Estimated by a model fitted to DFT

Q: What does surrogate r2SCAN+rVV10 give for a rhodium (111)/hafnium monosilicide (210) stack (remark: this method has passed no lab check, and failed one on pairs that react)?
A: The ideal work of separation is 4.6 J/m².

Q: What does surrogate r2SCAN+rVV10 give for F-43m ZnTe(111)B on F-43m CuI(111)B?
A: The ideal work of separation is 0.3 J/m².

Q: What does surrogate r2SCAN+rVV10 give for lead (100) covered by tetragonal yttrium disilicide (103)?
A: The ideal work of separation is 0.89 J/m².

Q: What does surrogate r2SCAN+rVV10 give for P63/mmc NiSb(0001) on P-3m1 Ni2In3(10-10)?
A: The ideal work of separation is 2.88 J/m².

Q: What does surrogate r2SCAN+rVV10 give for P6/mmm VB2(10-11) on P-6m2 MoP(0001)?
A: The ideal work of separation is 5.28 J/m².

Q: What does surrogate r2SCAN+rVV10 give for R-3m KHoS2(10-14) on F-43m AlAs(110)?
A: The ideal work of separation is 0.69 J/m².

Q: What does surrogate r2SCAN+rVV10 give for neodymium oxyselenide (01-11) covered by cesium lead chloride (100)?
A: The ideal work of separation is 0.62 J/m².

Task: estimate the surrogate r2SCAN+rVV10 result for zinc germanium phosphide (100) covered by CZTS (100).
Answer: ideal work of separation 1.83 J/m²

Q: What does surrogate r2SCAN+rVV10 give for selenium (10-10) covered by gold (100) (remark: this method failed a lab check: work of separation)?
A: The ideal work of separation is 0.88 J/m².

Q: What does surrogate r2SCAN+rVV10 give for Fd-3m NdPt2(110) on P-3m1 Ti2O(01-11)?
A: The ideal work of separation is 3.11 J/m².

Q: What does surrogate r2SCAN+rVV10 give for a lanthanum (111)/sodium oxide (111) stack (remark: this method failed a lab check: a work of adhesion's change between two substrates)?
A: The ideal work of separation is 0.85 J/m².

Task: estimate the surrogate r2SCAN+rVV10 result for lanthanum phosphide (100) covered by titanium trialuminide (001) (remark: this method failed a lab check: work of separation).
Answer: ideal work of separation 1.68 J/m²

Task: estimate the surrogate r2SCAN+rVV10 result for indium(I) bromide (010) covered by indium (001) (remark: this method failed a lab check: work of separation).
Answer: ideal work of separation 0.45 J/m²

Q: What does surrogate r2SCAN+rVV10 give for Pm-3m KMgH3(110) on R3m MoS2(0001)?
A: The ideal work of separation is 0.26 J/m².

Task: estimate the surrogate r2SCAN+rVV10 result for trimolybdenum silicide (100) covered by HfW2 (100).
Answer: ideal work of separation 5.49 J/m²

Task: estimate the surrogate r2SCAN+rVV10 result for Pm-3m SrMg(110) on P-6m2 ZrTe(10-11).
Answer: ideal work of separation 1.46 J/m²

Task: estimate the surrogate r2SCAN+rVV10 result for perovskite calcium stannate (001) covered by hexagonal lanthanum (0001) (remark: this method failed a lab check: work of separation).
Answer: ideal work of separation 3.63 J/m²

Q: What does surrogate r2SCAN+rVV10 give for hexagonal zinc sulfide (10-10) covered by cesium zirconium chloride (111)?
A: The ideal work of separation is 0.35 J/m².

Q: What does surrogate r2SCAN+rVV10 give for P63/mmc PtSn(10-10) on Pnma SrSnO3(001) (remark: this method failed a lab check: work of separation)?
A: The ideal work of separation is 1.33 J/m².

Q: What does surrogate r2SCAN+rVV10 give for boron (01-12) covered by LiPb (11-20) (remark: this method failed a lab check: work of separation)?
A: The ideal work of separation is 2.04 J/m².

Q: What does surrogate r2SCAN+rVV10 give for gadolinium orthogallate (100) covered by tellurium (10-10)?
A: The ideal work of separation is 0.38 J/m².

Task: estimate the surrogate r2SCAN+rVV10 result for P6/mmm TaB2(0001) on I41md NbAs(001).
Answer: ideal work of separation 5.05 J/m²

Q: What does surrogate r2SCAN+rVV10 give for Im-3m Ir3Ge7(100) on P4/nmm NdSF(001) (remark: this method failed a lab check: work of separation)?
A: The ideal work of separation is 0.97 J/m².

Q: What does surrogate r2SCAN+rVV10 give for I-4 Ti3Ge(101) on I41/amd SrCu2O2(100) (remark: this method failed a lab check: work of separation)?
A: The ideal work of separation is 2.62 J/m².